Estimates from a network trained on simulations for materials that may not exist

With ML-r2SCAN+rVV10, we obtain for a film of Fm-3m PbTe(111) on F-43m AlP(110), fit 2 (remark: this method failed a lab check) an interface separation energy of 0.39 J m-2.
Calculations on a film of Pm-3m Fe4N(110) on Fm-3m CdF2(110), fit 2 with ML-r2SCAN+rVV10 (remark: this method failed a lab check) yield an interface separation energy of 1.97 J m-2.
With ML-r2SCAN+rVV10, we obtain for a film of I41md NbP(001) on F-43m AlAs(110), fit 3 (remark: this method failed a lab check) an interface separation energy of 2.65 J m-2.
With ML-r2SCAN+rVV10, we obtain for P6/mmm NbAu2(11-20) on Pnma NiSi(111), fit 4 (remark: this method failed a lab check) an interface separation energy of 3.59 J m-2.
With ML-r2SCAN+rVV10, we obtain for I-4 ZnAl2Te4(100) on Fm-3m TaN(100) (remark: this method failed a lab check) an interface separation energy of 0.74 J m-2.
Calculations on P42/mbc PdSe(100) on Cmcm NbB(111) with ML-r2SCAN+rVV10 (remark: this method failed a lab check) yield an interface separation energy of 2.65 J m-2.
With ML-r2SCAN+rVV10, we obtain for a film of P63/mmc MnBi(10-10) on P4/mmm TiAl(101) (remark: this method failed a lab check) an interface separation energy of 1.79 J m-2.
With ML-r2SCAN+rVV10, we obtain for a film of Fm-3m LaS(100) on I222 Ag2BaSnS4(010) (remark: this method failed a lab check) an interface separation energy of 1.11 J m-2.
With ML-r2SCAN+rVV10, we obtain for Pca21 HfO2(110) on P21/c La2SiO5(100) (remark: this method failed a lab check) an interface separation energy of 1.98 J m-2.
With ML-r2SCAN+rVV10, we obtain for F-43m GaSb(110) on P63/mmc YCuO2(11-22), fit 2 (remark: this method failed a lab check) an interface separation energy of 0.92 J m-2.
With ML-r2SCAN+rVV10, we obtain for P63/mmc WS2(0001) on I4/mmm Dy2O2Te(103) (remark: this method failed a lab check) an interface separation energy of 0.49 J m-2.
Calculations on a film of Pm-3m VRh3(100) on P4/mmm CoPt(101) with ML-r2SCAN+rVV10 (remark: this method failed a lab check) yield an interface separation energy of 4.95 J m-2.
Calculations on R-3 Mo3Te4(11-20) on Fm-3m CaF2(110), fit 2 with ML-r2SCAN+rVV10 (remark: this method failed a lab check) yield an interface separation energy of 0.25 J m-2.
Calculations on Fm-3m PtSn2(110) on Fm-3m TiN(100) with ML-r2SCAN+rVV10 (remark: this method failed a lab check) yield an interface separation energy of 1.00 J m-2.
With ML-r2SCAN+rVV10, we obtain for a film of Fddd Sc2Te3(001) on F-43m CdSe(111)A (remark: this method failed a lab check) an interface separation energy of 0.74 J m-2.
Calculations on Fm-3m K2Te(110) on R3m BaTiO3(11-20), fit 2 with ML-r2SCAN+rVV10 (remark: this method failed a lab check) yield an interface separation energy of 0.70 J m-2.